# Values estimated by a neural network for real and hypothetical materials

ML-r²SCAN+U gives the neutral Sc vacancy in scandium manganese aluminum oxide (ScMn3Al4O12) [No. 204] (μ_Sc at the Sc-rich limit) an E_form of 13.17 eV.